Neural-network predictions for known or invented materials (not calculations)

* Gd3ScTl4Se8 (space group #166): ML-r2SCAN+rVV10 m*_DOS (electrons) 3.0 m₀